Values estimated by a neural network for known or invented materials.

Calculations on 44.7SiO2–30.2ZrO2–11.7B2O3–13.4SrO glass (mol%) with ML-r2SCAN+rVV10 (remark: a learned potential made the glass) yield a material density of 3.37 g/cm³.